These calculated values have been blurred a little, so none is exact

crystal & space group & system & functional & remark & binding energy for v_N(+1) + v_Si(-2) → v_N–v_Si(-1) [eV] \\
\hline
Si2N2O & Cmc21 & vacancy of N next to a vacancy of Si & approximate HSE06 & v_N–v_Si(-1) can rearrange into a lower defect; v_N–v_Si can rearrange into a lower defect; v_N can rearrange into a lower defect; the host may rearrange around v_Si(-2); v_Si can rearrange into a lower defect & 5.37 \\